Machine-learning estimates, not calculations

Nb(110) coating on B-terminated TaB2(0001) | ML-r2SCAN+rVV10 (remark: this method has passed no lab check, and failed one on pairs that react) | work of separation 5.81 J/m²
Na(110) coating on Zr-terminated SrZrO3(101) | ML-r2SCAN+rVV10 (remark: this method failed a lab check: a work of adhesion's change between two substrates) | work of separation 0.72 J/m²